ML-r2SCAN with HSE06 band edges gives Se_{F} in SrZnPF (space group P4/nmm) (optimal growth conditions for forming the defect) (remark: further charges may be stable) an energy of defect formation with the Fermi level at the gap centre of 3.2 eV.